Within ML-r²SCAN+rVV10, amorphous Al37Si35P28 oxide (remark: a learned potential made the glass) is found to have a density of 2.4 g/cm³. Within ML-DFT-r2SCAN, the a-SiO<sub>2</sub>/a-HfO<sub>2</sub> interface with P–Sm oxide interlayer (cation ratio 75:25) (remark: a learned potential made the glass; this method failed a lab check; the HfO2 is largely crystalline) is found to have a threshold shift of -0.46 V. Within ML-r²SCAN+U+rVV10, the (100) surface of Ba<sub>3</sub>Bi<sub>2</sub>O<sub>6</sub> [#139] is found to have an ionization potential of 3.5 eV. The (001) surface of Cs3NaCu2Bi2 [C2/m] was studied in ML-DFT-r2SCAN, where its surface energy equals 0.2 J/m². Ca3Tc on amorphous ZrO2 with 2 O/nm² between them was studied in ML-DFT-r2SCAN (remark: a learned potential made the glass; this method failed a lab check), where its effective work function equals 3.5 eV. CrSi on an AlGaN<sub>2</sub>(10-10) substrate was studied in ML-DFT-r2SCAN, where its interface energy equals 2.3 J/m². Within ML-DFT-r2SCAN, Ca3Y2Si3O12 [I41/acd] is found to have a formation energy of -3.5 eV per atom. Bi<sub>3</sub>FeIn<sub>3</sub>Mn<sub>5</sub> [#146] was studied in ML-DFT-r2SCAN, where its estimated band gap equals 0.0 eV. Within ML-r²SCAN with HSE06's shift, amorphous Zr<sub>0.84</sub>Ba<sub>0.16</sub>O<sub>1.84</sub> (remark: a learned potential made the glass; this method failed a lab check) is found to have an estimated Tauc gap of 5.2 eV. Within ML-r²SCAN+rVV10, amorphous C<sub>0.73</sub>H<sub>0.27</sub> (2.630 g/cc) (remark: a learned potential made the glass) is found to have a formation energy of 0.4 eV/atom. The (023) surface of Ga<sub>9</sub>Ni<sub>3</sub>Sc<sub>2</sub> [#63] was studied in ML-DFT-r2SCAN, where its work function equals 4.3 eV. amorphous Si44Hf30Al26 oxynitride with 16% N was studied in ML-r²SCAN+rVV10 (remark: a learned potential made the glass), where its formation energy equals -2.9 eV/atom. Within ML-DFT-PBEsol, Al<sub>4</sub>BaLuPt<sub>5</sub> [#87] is found to have a resistivity at 300 K of 26 μΩ cm. Within ML-DFT-r2SCAN, In<sub>9</sub>TiV<sub>2</sub> [#123] is found to have a bulk modulus of 71 GPa. Li on Be's site in BeTe [P63mc] was studied in ML-DD-RSH-CAM (remark: further charges may be stable), where its transition level above valence band (0/-1) equals 0.1 eV. The (11-20) surface of Ge<sub>3</sub>H<sub>13</sub>Pd<sub>3</sub>Zr<sub>13</sub> [#160] was studied in ML-DFT-r2SCAN, where its surface energy equals 1.7 J/m². Within ML-HSE06 on a learned potential's paths, Sr migration by the vacancy mechanism in SrSiO3 [P212121] (charge: 2, path: the easiest) is found to have a migration barrier of 1.2 eV. Within ML-r²SCAN+rVV10 with HSE06 band edges, Se on Sn's site in BaSrSn2Se4 [P2/m] (remark: further charges may be stable) is found to have a transition level above valence band (0/-1) of 0.6 eV. Within ML-DFT-r2SCAN, Nb<sub>3</sub>Sb on a GaN(0001) substrate is found to have an interface energy of 0.8 J/m². Within ML-DFT-r2SCAN, the dilute limit of Si doping in Cu is found to have a heat of solution from its element of -0.2 eV. Within ML-r²SCAN+rVV10, the (010) surface of AuCuGeSe<sub>3</sub> [#33] is found to have a surface energy of 0.3 J/m². BaBi<sub>2</sub>S<sub>4</sub> [#166] was studied in ML-r²SCAN+rVV10, where its hole mass equals 1.0 m_e. Mg<sub>2</sub>N<sub>2</sub>OTa [#164] was studied in ML-DFT-HSE06, where its estimated band gap equals 0.0 eV. Within ML-r²SCAN+rVV10, (C<sub>3</sub>H<sub>6</sub>O)(Br<sub>2</sub>) [#15] is found to have a mean electron effective mass of 1.9 electron masses.